Surrogate-model predictions

Formula & Symmetry & System & Method & Remark & Result \\
\hline
β-Si3N4 & - & substitutional P on the N site and the Be_i defect on neighbouring sites & ML-estimated HSE06 & shallow levels aren't counted & transition level below conduction band (+2/0) 2.64 eV \\
4H-SiC & P63mc & P replacing a C atom next to substitutional Ru on the Si sublattice & ML-HSE06 & shallow levels aren't counted & transition level below conduction band (+1/0) 1.44 eV \\
monoclinic ZrO2 & - & Lu substituting for Zr next to interstitial Zr & ML-estimated HSE06 & shallow levels aren't counted & depth of the +2/+1 level below the CBM 1.56 eV \\
wurtzite ZnO & - & Ag on Zn's site next to a vacancy of Zn & surrogate HSE06 & shallow levels aren't counted & transition level below conduction band (0/-1) 1.66 eV \\
monoclinic HfO2 & - & Lu on Hf's site next to interstitial N & surrogate HSE06 & shallow levels aren't counted & +2/+1 level below the conduction band minimum 4.44 eV \\
cubic BAs & - & one In atom in place of a host B atom next to the V_B defect & ML-HSE06 & shallow levels aren't counted & depth of the 0/-1 level below the CBM 1.16 eV \\
Hf0.5Zr0.5O2 in hafnia's polar orthorhombic form, with Hf and Zr in alternate (001) planes & - & one Ta atom in place of a host Hf atom in the first coordination shell of Mn substituting for Zr & estimated HSE06 & shallow levels aren't counted & E_C − ε(-2/-3) 0.65 eV \\
diamond cubic Si & - & Cl_i interstitial paired with a Co_i interstitial & ML-estimated HSE06 & shallow levels aren't counted & transition level below conduction band (+1/0) 0.47 eV \\
β-Ga2O3 & - & Ca on Ga's site next to Sr on Ga's site & ML-predicted HSE06 & shallow levels aren't counted & transition level below conduction band (0/-1) 3.12 eV \\
α-Al2O3 & - & single Cl atom replacing O immediately neighbouring one Ge atom in place of a host Al atom & ML-estimated HSE06 & shallow levels aren't counted & -1/-2 transition level relative to the CBM (downward) 0.77 eV \\
wurtzite GaN & - & Mg_Ga substitutional defect as a nearest neighbour of the N monovacancy & ML-predicted HSE06 & shallow levels aren't counted & transition level below conduction band (+2/0) 2.43 eV \\
bixbyite Y2O3 & - & lutetium atom occupying an yttrium site next to tungsten in place of one yttrium atom & ML-estimated HSE06 & shallow levels aren't counted & transition level below conduction band (-2/-3) 0.02 eV \\
HfSiO4 & I41/amd & substitutional Al on the Si site with the As-on-Si substitution as its nearest neighbour & ML-HSE06 & shallow levels aren't counted & charge transition level (+1/0) below the conduction band minimum 6.86 eV \\
In0.5Ga0.5As, with In and Ga in alternate (001) planes (the real alloy is mostly random) & - & complex of substitutional La on the Ga sublattice and an extra, interstitial Ni atom & ML-HSE06 & shallow levels aren't counted & distance of the +1/0 level below the conduction band 0.5 eV \\
w-AlN & - & complex of an empty N lattice site and P substituting for N at nearest-neighbour separation & surrogate HSE06 & shallow levels aren't counted & depth of the +2/+1 level below the CBM 4.61 eV \\
α-quartz SiO2 & - & C_O-N_i complex & estimated HSE06 & shallow levels aren't counted & ε(0/-1) measured down from the conduction band edge 2.28 eV \\
bulk hexagonal BN & - & Ga at a N site paired with Si in place of one B atom & ML-HSE06 & shallow levels aren't counted & -1/-3 level below the conduction band minimum 0.12 eV \\
tetragonal SnO & - & Na substituting for Sn next to C on the Sn sublattice & ML-estimated HSE06 & shallow levels aren't counted & energy of the +1/-1 transition below the conduction band bottom 0.15 eV \\
rhombohedral LaAlO3 & R-3c & complex of Al at a site normally held by O and the C-on-La substitution at nearest-neighbour separation & estimated HSE06 & shallow levels aren't counted & -2/-3 level below the conduction band minimum 0.93 eV \\
α-quartz GeO2 & P3121 & Si at a Ge site paired with a Co atom at an interstitial site & ML-estimated HSE06 & shallow levels aren't counted & transition level below conduction band (+1/-1) 0.49 eV \\